* amorphous GaTaHfOx (Ga:Ta:Hf = 59:24:17): ML-r2SCAN+rVV10 (remark: a learned potential made the glass) Young's modulus E 108 GPa
* amorphous Sc–Fe (88 at.% Sc and 12 at.% Fe, density 2.230 g/cm³): ML-r2SCAN+rVV10 (remark: a learned potential made the glass) Young's modulus E 57 GPa